Q: What does ML-HSE06 + SOC give for AlAs/In0.625Ga0.375As, (110) orientation, at the in-plane lattice constant of AlAs0.55Sb0.45 (remark: this method failed a lab check)?
A: The hole barrier from the first layer into the second is -0.47 eV.

Q: What does ML-HSE06 + SOC give for In0.8125Al0.1875P/In0.25Al0.75As0.375Sb0.625, (001) orientation, at the in-plane lattice constant of InP (remark: this method failed a lab check)?
A: The hole barrier from the first layer into the second is -0.83 eV.

Task: estimate the ML-HSE06 + SOC result for InAs/Al0.375Ga0.625As0.8125Sb0.1875, (110) orientation, at the in-plane lattice constant of InP (remark: this method failed a lab check).
Answer: hole barrier from the first layer into the second 0.11 eV

Q: What does ML-HSE06 + SOC give for Al0.125Ga0.875As0.375P0.625/GaAs on GaP0.9375Sb0.0625(001) (remark: this method failed a lab check)?
A: The hole barrier from the first layer into the second is -0.48 eV.

Q: What does ML-HSE06 + SOC give for AlAs0.75P0.25/Si0.875Ge0.125, (001) orientation, at the in-plane lattice constant of Si (remark: this method failed a lab check)?
A: The hole barrier from the first layer into the second is -0.33 eV.

Q: What does ML-HSE06 + SOC give for Si0.0625Ge0.9375/Si, (001) orientation, at the in-plane lattice constant of Si0.0625Ge0.9375 (remark: this method failed a lab check)?
A: The hole barrier from the first layer into the second is 0.50 eV.

Task: estimate the ML-HSE06 + SOC result for GaAs0.3125Sb0.6875/Sn, (001) orientation, at the in-plane lattice constant of GaAs (remark: this method failed a lab check).
Answer: hole barrier from the first layer into the second 0.14 eV

Q: What does ML-HSE06 + SOC give for Hg0.125Mg0.875S0.9375Se0.0625/Al0.4375Ga0.5625As, (001) orientation, at the in-plane lattice constant of Ge (remark: this method failed a lab check)?
A: The hole barrier from the first layer into the second is -1.84 eV.

Q: What does ML-HSE06 + SOC give for Mg0.375Zn0.625O/Mg0.1875Zn0.8125O on AlN(0001) (remark: this method failed a lab check)?
A: The hole barrier from the first layer into the second is -0.21 eV.

Q: What does ML-HSE06 + SOC give for In0.0625Al0.5625Ga0.375As0.9375P0.0625/In0.4375Al0.3125Ga0.25As, (001) orientation, at the in-plane lattice constant of InP (remark: this method failed a lab check)?
A: The hole barrier from the first layer into the second is 0.00 eV.

Q: What does ML-HSE06 + SOC give for InP0.3125Sb0.6875/Hg0.0625Zn0.9375Te on GaSb(110) (remark: this method failed a lab check)?
A: The hole barrier from the first layer into the second is 0.69 eV.

Task: estimate the ML-HSE06 + SOC result for In0.3125Al0.5625Ga0.125N/In0.1875Al0.8125N, (10−10) orientation, at the in-plane lattice constant of ZnO (remark: this method failed a lab check).
Answer: hole barrier from the first layer into the second 0.18 eV

Q: What does ML-HSE06 + SOC give for Zn0.625Mg0.375S0.625Se0.375/InP on InP(001) (remark: this method failed a lab check)?
A: The hole barrier from the first layer into the second is -0.80 eV.

Q: What does ML-HSE06 + SOC give for Al0.75Ga0.25Sb/In0.5625Al0.1875Ga0.25As, (001) orientation, at the in-plane lattice constant of InP (remark: this method failed a lab check)?
A: The hole barrier from the first layer into the second is 0.67 eV.

Task: estimate the ML-HSE06 + SOC result for In0.5Ga0.5Sb/Cd0.5Mg0.5Se0.625Te0.375, (001) orientation, at the in-plane lattice constant of ZnTe (remark: this method failed a lab check).
Answer: hole barrier from the first layer into the second 1.50 eV

Q: What does ML-HSE06 + SOC give for Si/In0.4375Al0.375Ga0.1875As, (001) orientation, at the in-plane lattice constant of GaAs0.875Sb0.125 (remark: this method failed a lab check)?
A: The hole barrier from the first layer into the second is 0.03 eV.